Rough figures, taken from calculations and perturbed at random.

If you need the hole Schottky barrier for P-31m Ta2N(0001) on F-43m AlSb(111)B (remark: this method failed a lab check: a barrier's change between two metals on one substrate), approximate r2SCAN+rVV10 with HSE06 band edges gives 0.33 eV.
For Ti3O(0001) [P-31c] on an InSe(0001) [R3m] substrate (remark: this method failed a lab check: a barrier's change between two metals on one substrate), we find the approximate r2SCAN+rVV10 with HSE06 band edges hole Schottky barrier to be 0.73 eV.
Going by approximate r2SCAN+rVV10 with HSE06 band edges, the hole Schottky barrier for Ir2P(111) [Fm-3m] on an YOF(0001) [R-3m] substrate (remark: this method failed a lab check: a barrier's change between two metals on one substrate) should be 3.2 eV.
The short answer is that the approximate r2SCAN+rVV10 with HSE06 band edges hole Schottky barrier for Nb5Se4(100) [I4/m] on an AlGaAs2(100) [P-4m2] [zincblende (110)] substrate (remark: this method failed a lab check: a barrier's change between two metals on one substrate) is about 0.6 eV.
Result for the Cd–BP(110) interface (remark: this method failed a lab check: a barrier's change between two contacts on one III–V crystal; this method failed a lab check: a barrier's change between two nitrides or other such compounds on Si or Ge), approximate r2SCAN with HSE06 band edges level, hole Schottky barrier: about 0.3 eV.
Entry for Ni2Si on Si(001), with segregated Ag (remark: this method failed its lab check): approximate r2SCAN with HSE06 band edges hole Schottky barrier = about 0.7 eV.
As for the Y2In–Ge(111) interface (remark: this method failed its lab check), the hole Schottky barrier with approximate r2SCAN with HSE06 band edges comes out at about 0.4 eV.
